ordered Cd0.5Zn0.5GeP2 (I-4, No. 82); ML-r2SCAN; bulk modulus: 79 GPa
(0001)-oriented Nb3InSc4 surface (P63/mmc, No. 194); an ML model of the study of adsorption in HSE06 (starting from r2SCAN's structures); adsorption energy of CO by HSE06: -3.18 eV
Ru2HoSi2 (I4/mmm, No. 139); ML-r2SCAN; plasma frequency: 4.77 eV
amorphous SiO2–HfO2 dielectric stack incorporating a layer of Be–P–O with cation fractions of 75% Be and 25% P; ML-r2SCAN (remark: a learned potential made the glass; this method failed a lab check; the HfO2 is largely crystalline); threshold shift: 0.016 V
Sr7Hf4Np3S21 (P312); ML-r2SCAN (remark: without LO-TO splitting); highest zone-center phonon: 361 cm-1
Ga4PdRh3Sr2 (P-4m2, No. 115); ML-r2SCAN; shear modulus: 30.5 GPa
melt-quenched amorphous Al34Mg6.2Ti4O37.4N18.4; ML-HSE06 (remark: a learned potential made the glass); predicted gap with tail states: 3.46 eV
LaLi3Se3 (R-3, No. 148); ML-r2SCAN; electronic permittivity by r2SCAN: 4.84
Zn5Sr2Ge (P2, No. 3); ML-r2SCAN; bulk modulus: 50.7 GPa
GaZr3C2 (P63/mmc, No. 194); ML-r2SCAN; formation energy: -0.91 eV/atom
CaNi(SeO4)2 (R-3), (01-12) surface, from the bulk band edges; ML-r2SCAN+U; ionization potential: 8.28 eV
Pd2NbScSe5 (C2, No. 5); ML-r2SCAN+rVV10; predicted band gap: 0.00 eV
I-42d AgGaS2(101)/P-43m Cu3VS4(100) junction; ML-r2SCAN+rVV10 with HSE06 band edges; valence offset (film less substrate): -0.25 eV
GdBi2O4I (P4/mmm), (001) surface, from the bulk band edges; ML-r2SCAN; ionization potential: 6.85 eV
SePd6ThAs8 (Pm-3); ML-PBEsol; shear modulus: 37.7 GPa
Co2MnSrO4 (Pca21, No. 29); ML-r2SCAN+U+rVV10; shear modulus: 29.6 GPa
Y2Ru3Ga5 (Ibam); ML-r2SCAN; plasma frequency: 2.14 eV
Cu3Au(111)/Y2Si2O7(110) (thortveitite type); ML-r2SCAN+rVV10 with HSE06 band edges; electron barrier: 2.74 eV
BaNdInO₄ (P2₁2₁2₁, No. 19), In-on-Nd antisite; ML-r2SCAN with HSE06 band edges (remark: further charges may be stable; 4f levels left out); transition level above valence band (+1/0): 0.59 eV
(0001)-oriented In2Ac3Sc3 surface (R-3m, No. 166); ML-r2SCAN; surface energy: 0.86 J/m2
melt-quenched amorphous gallium-silicon-antimony (47 at.% Ga, 27 at.% Si and 26 at.% Sb); ML-r2SCAN with HSE06's shift (remark: a learned potential made the glass; this method failed a lab check); predicted Tauc gap: 0.72 eV
Ir3Sb/a-ZrO2; ML-r2SCAN (remark: a learned potential made the glass; this method failed a lab check); effective work function: 4.75 eV
TaY on amorphous ZrO2 with 4.5 O/nm² between them; ML-r2SCAN (remark: a learned potential made the glass); unrelaxed work of separation: 4.16 J/m²
ScTaO4 (P2/c), interstitial Zn; an ML model of the study of a defect (r2SCAN, against HSE06's band edges) (remark: further charges may be stable); defect's formation energy in mid-gap, under the growth that favours it: 0.40 eV